Surrogate-model predictions

Q: What does estimated r2SCAN+rVV10 give for a film of Ba2ZnSb2(010) on Bi12SiO20(100)?
A: The work of separation is 0.97 J/m2.

Task: estimate the estimated r2SCAN+rVV10 result for a film of CaTi2O4(001) on NiSi2(110).
Answer: work of separation 1.68 J/m2

Task: estimate the estimated r2SCAN+rVV10 result for a film of Ru(0001) on Pd(100).
Answer: work of separation 4.46 J/m2

Q: What does estimated r2SCAN+rVV10 give for Pm-3m TmTl(111) on P6/mmm YB2(10-10)?
A: The work of separation is 3.25 J/m2.